Machine-learning estimates, not calculations

Pm-3m YAg(100)/Pm-3m BaSnO3(100) interface
functional: ML-estimated r2SCAN+rVV10
remark: this method failed a lab check: work of separation
work of separation W_sep: 3.77 J/m²

Pm-3n Mo3Si(111)/P-31m InSiTe3(0001) interface
functional: ML-estimated r2SCAN+rVV10
remark: this method failed a lab check: work of separation
work of separation W_sep: 2.57 J/m²

Rh(001) on TaN(110) (rock salt structure)
functional: ML-estimated r2SCAN+rVV10
remark: this method has passed no lab check, and failed one on pairs that react
work of separation W_sep: 5.23 J/m²

Pm-3n Cr3Si(110)/I4/mcm CuAl2(211) interface
functional: ML-estimated r2SCAN+rVV10
work of separation W_sep: 4.44 J/m²

Im-3m Mo(100) on I41md NbP(101)
functional: ML-estimated r2SCAN+rVV10
work of separation W_sep: 4.78 J/m²

R-3m RbLuSe2(10-14)/I-42d ZnSnSb2(110) interface
functional: ML-estimated r2SCAN+rVV10
work of separation W_sep: 0.46 J/m²

Cu(111) in contact with CoSi2(110)
functional: ML-estimated r2SCAN+rVV10
remark: this method has passed no lab check, and failed one on pairs that react
work of separation W_sep: 3.18 J/m²

Pm-3m ScRh3(100)/P6_3/mmc Zn(0001) interface
functional: ML-estimated r2SCAN+rVV10
work of separation W_sep: 3.68 J/m²

P6_3/mmc Ti2GaN(0001)/P4/mbm V3B2(110) interface
functional: ML-estimated r2SCAN+rVV10
work of separation W_sep: 5.63 J/m²

Fm-3m Ir(110) on Im-3m K(110)
functional: ML-estimated r2SCAN+rVV10
work of separation W_sep: 1.52 J/m²

Fm-3m YSe(100)/Pa-3 PtP2(100) interface
functional: ML-estimated r2SCAN+rVV10
remark: this method failed a lab check: work of separation
work of separation W_sep: 2.49 J/m²

Pm-3m SmRh(100)/Fm-3m Al(111) interface
functional: ML-estimated r2SCAN+rVV10
work of separation W_sep: 4.19 J/m²

P-3m1 CaMg2N2(0001)/Fm-3m HgF2(111) interface
functional: ML-estimated r2SCAN+rVV10
work of separation W_sep: 2.26 J/m²

C2 Ni5Ge3(110)/Fm-3m Ir2P(110) interface
functional: ML-estimated r2SCAN+rVV10
work of separation W_sep: 3.22 J/m²

C2/m Ni3Sn4(100) on R-3m Pt3Te4(0001)
functional: ML-estimated r2SCAN+rVV10
work of separation W_sep: 1.45 J/m²

Pnma Ni2Si(001)/Im-3m Na(100) interface
functional: ML-estimated r2SCAN+rVV10
work of separation W_sep: 1.56 J/m²